Values estimated by a neural network for known or invented materials

According to ML-HSE06, LiUNbO6 (P21/c) has a high-frequency dielectric constant ε_∞ of 4.12. At the ML-r²SCAN+rVV10 level, 2L-TiFeSO6 (remark: this method failed a lab check) shows a work of separation W_sep of 0.390 J/m^2.